# Learned estimates of DFT results for real and hypothetical materials

When the junction between In0.3125Ga0.6875As0.25Sb0.75 and In0.625Al0.3125Ga0.0625As0.8125Sb0.1875, pseudomorphic on InAs(110) is calculated with ML-HSE06 + SOC (remark: this method failed a lab check), the valence-band edge of the first layer above that of the second layer is 0.49 eV.
When the junction between GaSb0.4375As0.5625 and In0.6875Al0.125Ga0.1875P, pseudomorphic on InP(001) is calculated with ML-HSE06 + SOC (remark: this method failed a lab check), the valence-band edge of the first layer above that of the second layer is 0.75 eV.
When Si0.09375Ge0.90625/Cd0.0625Mg0.9375S on Si0.03125Ge0.96875(001) is calculated with ML-HSE06 + SOC (remark: this method failed a lab check), the valence-band edge of the first layer above that of the second layer is 2.49 eV.
When the junction between InAs and Al0.5625In0.4375Sb, pseudomorphic on In0.125Al0.875As(001) is calculated with ML-HSE06 + SOC (remark: this method failed a lab check), the valence-band edge of the first layer above that of the second layer is -0.68 eV.
When the junction between Cd0.5625Zn0.4375Se and In0.0625Al0.625Ga0.3125Sb, pseudomorphic on Zn0.5Cd0.5Se(001) is calculated with ML-HSE06 + SOC (remark: this method failed a lab check), the valence-band edge of the first layer above that of the second layer is -1.55 eV.
When In0.6875Ga0.3125P/Al0.8125Ga0.1875As0.75Sb0.25 on GaSb(001) is calculated with ML-HSE06 + SOC (remark: this method failed a lab check), the valence-band edge of the first layer above that of the second layer is -0.17 eV.
We ran ML-HSE06 + SOC on the junction between In0.4375Al0.25Ga0.3125As0.625P0.375 and GaAs0.8125P0.125Sb0.0625, pseudomorphic on InP(001) (remark: this method failed a lab check) and found that its valence-band edge of the first layer above that of the second layer is -0.41 eV.
When the junction between In0.25Ga0.75As0.25Sb0.75 and Ga0.0625Al0.9375Sb, pseudomorphic on GaSb(110) is calculated with ML-HSE06 + SOC (remark: this method failed a lab check), the valence-band edge of the first layer above that of the second layer is 0.29 eV.
We ran ML-HSE06 + SOC on the junction between In0.1875Ga0.8125As0.625P0.375 and Al0.9375In0.0625As, pseudomorphic on Hg0.5Zn0.5S(001) (remark: this method failed a lab check) and found that its valence-band edge of the first layer above that of the second layer is 0.36 eV.
When the junction between Ga0.5625In0.4375P and AlP, pseudomorphic on GaSb(001) is calculated with ML-HSE06 + SOC (remark: this method failed a lab check), the valence-band edge of the first layer above that of the second layer is 0.33 eV.
We ran ML-HSE06 + SOC on the junction between Ga0.375In0.625As and InP0.875As0.125, pseudomorphic on GaAs(001) (remark: this method failed a lab check) and found that its valence-band edge of the first layer above that of the second layer is 0.42 eV.
When the junction between GaN and In0.375Al0.5Ga0.125N, pseudomorphic on In0.0625Ga0.9375N(0001) is calculated with ML-HSE06 + SOC (remark: this method failed a lab check), the valence-band edge of the first layer above that of the second layer is -0.11 eV.
We ran ML-HSE06 + SOC on the junction between Al0.6875Ga0.3125As0.4375P0.5625 and Al0.6875In0.3125P, pseudomorphic on GaAs(001) (remark: this method failed a lab check) and found that its valence-band edge of the first layer above that of the second layer is 0.26 eV.
When the junction between AlP0.0625As0.9375 and AlP, pseudomorphic on GaAs(001) is calculated with ML-HSE06 + SOC (remark: this method failed a lab check), the valence-band edge of the first layer above that of the second layer is 0.32 eV.
We ran ML-HSE06 + SOC on the junction between GaP0.0625As0.9375 and AlSb0.9375As0.0625, pseudomorphic on InP(001) (remark: this method failed a lab check) and found that its valence-band edge of the first layer above that of the second layer is -0.22 eV.
When the junction between Ga0.625Al0.375As and Hg0.1875Zn0.375Mg0.4375S, pseudomorphic on GaAs(001) is calculated with ML-HSE06 + SOC (remark: this method failed a lab check), the valence-band edge of the first layer above that of the second layer is 1.48 eV.
We ran ML-HSE06 + SOC on the junction between Zn0.875Mg0.125O and Ga0.5Al0.5N, pseudomorphic on ZnO(0001) (remark: this method failed a lab check) and found that its valence-band edge of the first layer above that of the second layer is 0.20 eV.
We ran ML-HSE06 + SOC on the junction between GaSb0.875As0.125 and AlSb0.375As0.625, pseudomorphic on InAs0.625P0.375(001) (remark: this method failed a lab check) and found that its valence-band edge of the first layer above that of the second layer is 0.67 eV.
When Ge/GaAs0.875P0.125 on AlAs0.4375P0.5625(001) is calculated with ML-HSE06 + SOC (remark: this method failed a lab check), the valence-band edge of the first layer above that of the second layer is 0.70 eV.
When the junction between Ga0.4375In0.5625Sb and AlAs, pseudomorphic on AlAs0.25Sb0.75(001) is calculated with ML-HSE06 + SOC (remark: this method failed a lab check), the valence-band edge of the first layer above that of the second layer is 1.16 eV.
We ran ML-HSE06 + SOC on In0.3125Ga0.6875As/In0.5625Al0.0625Ga0.375As on InAs(001) (remark: this method failed a lab check) and found that its valence-band edge of the first layer above that of the second layer is 0.13 eV.
When the junction between In0.625Al0.375As0.375P0.625 and InAs, pseudomorphic on GaSb(001) is calculated with ML-HSE06 + SOC (remark: this method failed a lab check), the valence-band edge of the first layer above that of the second layer is -0.17 eV.
When Al0.3125Ga0.6875N/In0.375Al0.625N on ZnO(0001) is calculated with ML-HSE06 + SOC (remark: this method failed a lab check), the valence-band edge of the first layer above that of the second layer is -0.13 eV.
We ran ML-HSE06 + SOC on the junction between Ga0.4375In0.5625As and InP0.25As0.75, pseudomorphic on InP(110) (remark: this method failed a lab check) and found that its valence-band edge of the first layer above that of the second layer is -0.04 eV.
When the junction between In0.25Ga0.75As0.8125P0.1875 and GaP0.25As0.75, pseudomorphic on Ge(110) is calculated with ML-HSE06 + SOC (remark: this method failed a lab check), the valence-band edge of the first layer above that of the second layer is 0.11 eV.
When the junction between Ga0.9375Al0.0625As and In0.375Al0.3125Ga0.3125As, pseudomorphic on GaAs(001) is calculated with ML-HSE06 + SOC (remark: this method failed a lab check), the valence-band edge of the first layer above that of the second layer is -0.01 eV.
We ran ML-HSE06 + SOC on the junction between Ga0.1875In0.8125As and GaAs, pseudomorphic on GaAs(001) (remark: this method failed a lab check) and found that its valence-band edge of the first layer above that of the second layer is 0.29 eV.
We ran ML-HSE06 + SOC on GaAs/Zn0.25Mg0.75S on In0.625Al0.375P(001) (remark: this method failed a lab check) and found that its valence-band edge of the first layer above that of the second layer is 2.21 eV.
We ran ML-HSE06 + SOC on the junction between Ga0.1875In0.8125As and AlAs, pseudomorphic on InP(001) (remark: this method failed a lab check) and found that its valence-band edge of the first layer above that of the second layer is 0.48 eV.
We ran ML-HSE06 + SOC on Si0.90625Sn0.09375/Si0.6875Ge0.3125 on GaAs(001) (remark: this method failed a lab check) and found that its valence-band edge of the first layer above that of the second layer is -0.04 eV.
We ran ML-HSE06 + SOC on the junction between GaSb0.625As0.375 and In0.125Al0.3125Ga0.5625As0.875Sb0.125, pseudomorphic on In0.5Ga0.5As(001) (remark: this method failed a lab check) and found that its valence-band edge of the first layer above that of the second layer is 0.49 eV.
When the junction between AlP0.75As0.25 and Al0.125Ga0.875As0.75Sb0.25, pseudomorphic on GaAs(001) is calculated with ML-HSE06 + SOC (remark: this method failed a lab check), the valence-band edge of the first layer above that of the second layer is -1.16 eV.